Estimated by a model fitted to DFT

compound	space group	case	theory	remark	result
wurtzite GaN	P63mc	Cu interstitial beside Y substituting for Ga	ML-estimated HSE06	-	binding energy of the +1 complex 0.28 eV
4H-SiC	-	F on the C site next to a Mg atom occupying a Si site	ML-HSE06	-	binding energy with the Fermi level at the valence band's top 2.17 eV
LiTaO3	R3c	As migration by the interstitial mechanism, rhombohedral, charge +5	ML-estimated r2SCAN	-	migration energy 2.98 eV
zinc-blende InP	-	P_In-Zr_In pair	ML-estimated HSE06	shallow levels aren't counted	+3/+1 level relative to the VBM 0.62 eV
anatase TiO2	-	Al_Ti-Cu_i pair	estimated HSE06	-	binding energy with pair and constituents neutral 3.25 eV
fluorite CaF2	-	As_Ca-V_Ca complex	ML-estimated HSE06	shallow levels aren't counted	transition level above valence band (-3/-5) 8.46 eV
rock-salt MgO	-	N on O's site next to interstitial Fe	ML-predicted HSE06	shallow levels aren't counted	(+1/0) level measured from the valence band maximum 3.79 eV
β-Si3N4	P63/m	Sn_Si-V_N pair	estimated HSE06	-	binding energy evaluated at the valence band's top 0.86 eV
diamond cubic Si	Fd-3m	complex of Te on the Si site and an extra, interstitial Cu atom	ML-predicted HSE06	-	stabilization energy of the pair in Te_Si(+1) + Cu_i(+1) → Te_Si–Cu_i(+2) -0.11 eV
α-quartz SiO2	-	nearest-neighbour configuration of Cu on the Si sublattice and a single C atom replacing Si	ML-estimated HSE06	shallow levels aren't counted	location of ε(-2/-3) above the valence band edge 5.11 eV
YOF	-	-2 state of C substituting Y and migrating via a Y vacancy, rhombohedral	estimated r2SCAN	-	migration barrier 2.85 eV
2H-AlN	-	Al occupying one N site adjacent to Li substituting for Al	ML-HSE06	shallow levels aren't counted	transition level above valence band (+5/+4) 0.23 eV